Surrogate-model predictions

{"formula": "PtCoO2(01-12) with a NiSi2(110) overlayer", "xc": "ML-r²SCAN+rVV10", "work of interfacial separation [J/m²]": 2.22}
{"formula": "PtCoO2(0001) with a Na(100) overlayer", "xc": "ML-r²SCAN+rVV10", "work of interfacial separation [J/m²]": 3.53}
{"formula": "WN(0001) with a Ni2In3(01-11) overlayer", "xc": "ML-r²SCAN+rVV10", "work of interfacial separation [J/m²]": 3.44}
{"formula": "CuInS2(110) with a tetragonal BaTiO3(110) overlayer", "xc": "ML-r²SCAN+rVV10", "work of interfacial separation [J/m²]": 1.19}
{"formula": "Fd-3m YPt2(111) on Pnma YScO3(110)", "xc": "ML-r²SCAN+rVV10", "remark": "this method failed a lab check: work of separation", "work of interfacial separation [J/m²]": 2.25}
{"formula": "Pnma Ir2Si(001) on P42/mnm IrO2(100)", "xc": "ML-r²SCAN+rVV10", "work of interfacial separation [J/m²]": 2.87}
{"formula": "P63/mmc C(0001) on P3121 B2O3(01-11)", "xc": "ML-r²SCAN+rVV10", "remark": "this method failed a lab check: work of separation", "work of interfacial separation [J/m²]": 0.26}
{"formula": "Fm-3m Rh(110) on Fm-3m Rb2Se(110)", "xc": "ML-r²SCAN+rVV10", "remark": "this method failed a lab check: work of separation", "work of interfacial separation [J/m²]": 1.17}
{"formula": "PbClF(001) with a Nb3B2(100) overlayer", "xc": "ML-r²SCAN+rVV10", "remark": "this method failed a lab check: work of separation", "work of interfacial separation [J/m²]": 1.43}
{"formula": "TaSi2(10-11) with an YbIn(111) overlayer", "xc": "ML-r²SCAN+rVV10", "work of interfacial separation [J/m²]": 2.42}
{"formula": "Pm-3m LaPb3(110) on Pn-3m SiC2N4(100)", "xc": "ML-r²SCAN+rVV10", "remark": "this method failed a lab check: work of separation", "work of interfacial separation [J/m²]": 1.3}
{"formula": "PbS(100) with an AlInAs2(100) [zincblende (110)] overlayer", "xc": "ML-r²SCAN+rVV10", "work of interfacial separation [J/m²]": 0.52}
{"formula": "Al3Sc(111) in contact with V-terminated 211 MAX-structured V2AlC(0001)", "xc": "ML-r²SCAN+rVV10", "remark": "this method has passed no lab check, and failed one on pairs that react", "work of separation (WoS) [J/m²]": 3.92}
{"formula": "Ca2SnO4(101) with an Ir(110) overlayer", "xc": "ML-r²SCAN+rVV10", "remark": "this method failed a lab check: work of separation", "work of interfacial separation [J/m²]": 1.81}
{"formula": "Li(100) with a ZrTe(10-11) overlayer", "xc": "ML-r²SCAN+rVV10", "work of interfacial separation [J/m²]": 1.46}
{"formula": "TiO2(101) (I4_1/amd) with a Co2MnSi(111) overlayer", "xc": "ML-r²SCAN+rVV10", "remark": "this method failed a lab check: work of separation", "work of interfacial separation [J/m²]": 1.7}
{"formula": "Pm-3m NdB6(111) on Pmmn Cu3Al(100)", "xc": "ML-r²SCAN+rVV10", "work of interfacial separation [J/m²]": 2.02}
{"formula": "I4/mmm Bi2O2Se(103) on Pnma LaAsTe(001)", "xc": "ML-r²SCAN+rVV10", "work of interfacial separation [J/m²]": 0.99}
{"formula": "SmRh(110) with a Pt(110) overlayer", "xc": "ML-r²SCAN+rVV10", "work of interfacial separation [J/m²]": 4.2}
{"formula": "Pnma Sr2Sn(001) on R3m KBrO3(11-20)", "xc": "ML-r²SCAN+rVV10", "work of interfacial separation [J/m²]": 1.87}
{"formula": "Co2AlSi2(0001) with a Pt(110) overlayer", "xc": "ML-r²SCAN+rVV10", "work of interfacial separation [J/m²]": 4.54}
{"formula": "Cr5B3(112) with a PtIn2(110) overlayer", "xc": "ML-r²SCAN+rVV10", "work of interfacial separation [J/m²]": 3.03}
{"formula": "ZnSe(100) with an AuZn(110) overlayer", "xc": "ML-r²SCAN+rVV10", "remark": "this method failed a lab check: work of separation", "work of interfacial separation [J/m²]": 1.01}
{"formula": "HfMo2(111) with a PdSb2(111) overlayer", "xc": "ML-r²SCAN+rVV10", "work of interfacial separation [J/m²]": 4.18}